compound  symmetry  case  method  remark  ionization potential [eV]
delafossite PrCuO2  -  (10-17) face  ML-r²SCAN  4f levels left out  4.21
In2RuSe4  R-3m  (0001) face  ML-r²SCAN+rVV10  -  4.78